Formula & Method & Remark & Barrier height ΦBn [eV] \\
\hline
TaAs(103)/MgCN2(01-12) & ML-r2SCAN+rVV10 with HSE06 band edges & this method failed a lab check & 2.96 \\
ScNi2(110)/Cu2ZnSiTe4(110) & ML-r2SCAN+rVV10 with HSE06 band edges & this method failed a lab check & 0.49 \\
Fe(100)/BaCu2Se2(100) & ML-r2SCAN+rVV10 with HSE06 band edges & this method failed a lab check & 0.82 \\
CuAu3(100)/MgF2(110) & ML-r2SCAN+rVV10 with HSE06 band edges & this method failed a lab check & 2.96 \\
ThN(100)/GaSe(0001) [P63/mmc], fit 2 & ML-r2SCAN+rVV10 with HSE06 band edges & this method failed a lab check & 0.70 \\
Ni3Se2(10-11)/KMgH3(100) & ML-r2SCAN+rVV10 with HSE06 band edges & this method failed a lab check & 1.60 \\
HoHg(110)/AlF3(01-12) & ML-r2SCAN+rVV10 with HSE06 band edges & this method failed a lab check; 4f levels left out & 2.66 \\
TaAs(101)/Cu2MgSiS4(110) & ML-r2SCAN+rVV10 with HSE06 band edges & this method failed a lab check & 1.74 \\
P21/c MoO2(10-1) on Fm-3m PbF2(111), fit 2 & ML-r2SCAN+rVV10 with HSE06 band edges & this method failed a lab check & 2.03 \\
P63/mcm Nb5N6(0001) on F-43m ScAuSn(110) & ML-r2SCAN+rVV10 with HSE06 band edges & this method failed a lab check & 0.24 \\
TiN(100)/BaO(100) & ML-r2SCAN+rVV10 with HSE06 band edges & this method failed a lab check & -0.01 \\
PdGa(100)/BaO(100) & ML-r2SCAN+rVV10 with HSE06 band edges & this method failed a lab check & 0.94 \\